A fitted model's guesses (not simulated directly)

ML-r²SCAN predicts that Pt₃PdH₂ [Pmc2₁] has a ⟨ε2^inter⟩ (800–2500 nm) of 49.2.
ML-r²SCAN gives WMgB [Cmcm] a ⟨ε2^inter⟩ (800–2500 nm) of 15.6.
ML-r²SCAN gives GaPt₄Sr₂As₃ [P-4m2] a ⟨ε2^inter⟩ (800–2500 nm) of 26.5.
ML-r²SCAN predicts that V₆Zr₄Al [Cmcm] has a ⟨ε2^inter⟩ (800–2500 nm) of 49.2.
ML-r²SCAN predicts that Ir₂Ga₂InMgSr₂ [Cmmm] has a ⟨ε2^inter⟩ (800–2500 nm) of 25.3.
ML-r²SCAN gives GaLa₂Ca₂ [C2/c] a ⟨ε2^inter⟩ (800–2500 nm) of 40.9.
ML-r²SCAN gives Fe₁₆Rh₉La₂ [Immm] a ⟨ε2^inter⟩ (800–2500 nm) of 41.0.
ML-r²SCAN gives Pd2Ir2Hf [C2/c] a ⟨ε2^inter⟩ (800–2500 nm) of 55.2.
ML-r²SCAN gives Bi₂Pd₃As₂ [P2₁/c] a ⟨ε2^inter⟩ (800–2500 nm) of 52.0.
ML-r²SCAN predicts that Ag₃Sc₆Ge₈ [P4/mbm] has a ⟨ε2^inter⟩ (800–2500 nm) of 35.4.
ML-r²SCAN gives Pd₆Cd₈AlTi₂La₄ [R-3m] a ⟨ε2^inter⟩ (800–2500 nm) of 43.3.
ML-r²SCAN gives Ga₂Os₃As₅ [I4/mmm] a ⟨ε2^inter⟩ (800–2500 nm) of 9.8.